Estimates for ideal, clean interfaces

ML-predicted r²SCAN+rVV10 gives Cu(110) [Fm-3m] grown on KNdS2(0001) [R-3m] (remark: this method failed a lab check: work of separation) a work of separation of 0.42 J/m².

ML-predicted r²SCAN+rVV10 gives Ta2N(0001) [P-31m] grown on Hf3Al3C5(0001) [P6_3/mmc] a work of separation of 3.88 J/m².

ML-predicted r²SCAN+rVV10 gives Sr2NI(10-14) [R-3m] grown on Bi2MgO6(101) [P4_2/mnm] a work of separation of 2.15 J/m².

ML-predicted r²SCAN+rVV10 gives BN(0001) [P6_3/mmc] grown on Sn2S3(001) [Pnma] a work of separation of 0.23 J/m².

ML-predicted r²SCAN+rVV10 gives Ni3Si(110) [Pm-3m] grown on Nb5Se4(110) [I4/m] a work of separation of 2.61 J/m².

ML-predicted r²SCAN+rVV10 predicts that Bi(01-12) [R-3m] grown on Hf5Ge3(10-10) [P6_3/mcm] has a work of separation of 2.34 J/m².

ML-predicted r²SCAN+rVV10 gives Fd-3m LaRh2(111) on P4/mmm CoPt(100) a work of separation of 3.37 J/m².

ML-predicted r²SCAN+rVV10 gives I4/mmm Pt2Si(100) on Pnma Li3PO4(101) (remark: this method failed a lab check: work of separation) a work of separation of 0.7 J/m².

ML-predicted r²SCAN+rVV10 predicts that SrPd2(110) [Fd-3m] grown on ZrGe2(021) [Cmcm] has a work of separation of 2.48 J/m².

ML-predicted r²SCAN+rVV10 predicts that Sn(110) [I4_1/amd] grown on ScNiSb(110) [F-43m] (remark: this method failed a lab check: work of separation) has a work of separation of 1.82 J/m².

ML-predicted r²SCAN+rVV10 predicts that Ag(100) [Fm-3m] grown on YAg(100) [Pm-3m] has a work of separation of 2.39 J/m².

ML-predicted r²SCAN+rVV10 gives Co(10-11) [P6_3/mmc] grown on InGaAs2(100) [P-4m2] [zincblende (110)] (remark: this method failed a lab check: work of separation) a work of separation of 2.17 J/m².

ML-predicted r²SCAN+rVV10 gives TbTe(100) [Fm-3m] grown on Zr9S2(001) [I4_1/amd] a work of separation of 1.75 J/m².

ML-predicted r²SCAN+rVV10 predicts that Mn2Au(001) [I4/mmm] grown on SnO2(110) [P4_2/mnm] (remark: this method failed a lab check: work of separation) has a work of separation of 2.44 J/m².

ML-predicted r²SCAN+rVV10 predicts that LiGa(111) [Fd-3m] grown on BeS(110) [F-43m] (remark: this method failed a lab check: work of separation) has a work of separation of 0.45 J/m².

ML-predicted r²SCAN+rVV10 predicts that In(001) [I4/mmm] grown on PdAs2(100) [Pa-3] has a work of separation of 1.41 J/m².